Surrogate-model predictions

Q: What does surrogate HSE06 give for C on O's site next to Na on Hf's site in monoclinic HfO2 in P21/c (remark: shallow levels aren't counted)?
A: The transition level above valence band (+1/0) is 3.35 eV.

Task: estimate the surrogate HSE06 result for the interstitial W atom [+3] in SiC (4H).
Answer: diffusion barrier 2.16 eV

Q: What does surrogate HSE06 give for substitutional Te on the N site paired with Ga substituting for Al at nearest-neighbour distance in wurtzite AlN?
A: The binding energy (positive if they attract) (Fermi level at the valence band's top) is 0.34 eV.

Q: What does ML-HSE06 give for Mo on Zn's site next to interstitial Se in zinc-blende ZnSe in F-43m?
A: The charge-conserving binding energy for Mo_Zn(+1) + Se_i(0) → Mo_Zn–Se_i(+1) is 0.65 eV.

Q: What does ML-estimated HSE06 give for interstitial Na next to K substituting for Ga in beta-Ga2O3 in C2/m (remark: shallow levels aren't counted)?
A: The ε(+1/0) referenced to the valence band edge is 1.1 eV.

Q: What does ML-estimated HSE06 give for the Ti-on-C substitution and Sn at a site normally held by C on neighbouring sites in diamond?
A: The binding energy (attraction positive) for Sn_C(0) + Ti_C(+1) + h⁺ → Sn_C–Ti_C(+2) is 1.85 eV.

Q: What does ML-HSE06 give for the Ga_In-V_In pair in bixbyite In2O3 in Ia-3 (remark: shallow levels aren't counted)?
A: The transition level above valence band (0/-3) is 2.16 eV.

Task: estimate the surrogate HSE06 result for a complex of a Cl atom occupying an As site and substitutional Zr on the Al sublattice in zinc-blende AlAs in F-43m.
Answer: E_B (neutral) 0.96 eV

Task: estimate the surrogate HSE06 result for the first-neighbour pair formed by H at an interstitial site and the Ta-on-Zr substitution in Hf0.5Zr0.5O2 in hafnia's polar orthorhombic form, with Hf and Zr in alternate (001) planes.
Answer: reaction energy gain for Ta_Zr(+1) + H_i(+1) → Ta_Zr–H_i(+2) -0.12 eV

Q: What does ML-estimated r2SCAN give for C_int with charge +2 in zinc-blende ZnTe?
A: The migration energy is 0.72 eV.

Q: What does estimated HSE06 give for an interstitial Mn atom directly beside Li on the Al sublattice in corundum (Al2O3) (remark: shallow levels aren't counted)?
A: The -1/-2 ionization level above the VBM is 6.52 eV.

Task: estimate the surrogate HSE06 result for the Be_Ga substitutional defect directly beside Y occupying one Ga site in wurtzite GaN (remark: shallow levels aren't counted).
Answer: energy of the 0/-1 transition above the valence band top 0.57 eV

Task: estimate the estimated HSE06 result for the H_i defect directly beside B at a site normally held by Ti in anatase TiO2 (remark: shallow levels aren't counted).
Answer: ε(+1/0) measured down from the conduction band edge 2.87 eV

Task: estimate the ML-estimated HSE06 result for a chromium atom at an interstitial site paired with a potassium atom at an interstitial site in MgO in Fm-3m (remark: shallow levels aren't counted).
Answer: ε(+1/0) above the valence band maximum 6.39 eV

Q: What does ML-estimated HSE06 give for the Si vacancy paired with a single Ge atom replacing Si at nearest-neighbour distance in diamond cubic Si in Fd-3m?
A: The binding energy (positive if they attract) (Ge_Si(0) + v_Si(0) → Ge_Si–v_Si(0)) is 0.43 eV.

Task: estimate the estimated HSE06 result for a B_As substitution paired with substitutional F on the As sublattice in cubic BAs in F-43m.
Answer: pair binding energy (B_As(-1) + F_As(+2) → B_As–F_As(+1)) 1.39 eV

Task: estimate the estimated HSE06 result for the C_O-O_i pair in α-quartz SiO2 in P3221 (remark: shallow levels aren't counted).
Answer: +2/+1 thermodynamic level (from VBM) 1.81 eV

Task: estimate the estimated HSE06 result for the B_Si-Li_Si complex in beta-Si3N4 (remark: shallow levels aren't counted).
Answer: ε(-3/-4) above the valence band maximum 3.57 eV

Q: What does ML-estimated r2SCAN meta-GGA give for vanadium hopping between interstitial positions in tetragonal SnO in P4/nmm, tetragonal (charge state +3)?
A: The migration barrier is 0.96 eV.

Task: estimate the estimated HSE06 result for Lu at a Zn site beside a Ca_Zn substitution in zinc-blende ZnS.
Answer: binding energy (attraction positive) for Ca_Zn(0) + Lu_Zn(+1) → Ca_Zn–Lu_Zn(+1) 0.05 eV

Task: estimate the ML-predicted r2SCAN result for vacancy-mediated Ca_N (V_N partner) in TiN in Fm-3m (rock-salt).
Answer: hopping barrier for long-range diffusion 3.67 eV

Task: estimate the estimated HSE result for interstitial vanadium adjacent to yttrium replacing silicon in zircon (ZrSiO₄).
Answer: binding energy (positive if they attract) (Y_Si(-1) + vanadium_i(+1) → Y_Si–vanadium_i(0)) 0.84 eV

Task: estimate the estimated HSE06 result for Si on the La sublattice as a nearest neighbour of the Si-on-La substitution in hexagonal La2O3.
Answer: energy gain upon Si_La(-1) + Si_La(+1) → Si_La–Si_La(0) 0.74 eV

Q: What does ML-predicted HSE06 give for the Ga_Zn-Zn_O complex in wurtzite ZnO (remark: shallow levels aren't counted)?
A: The transition level above valence band (+3/+2) is 1.19 eV.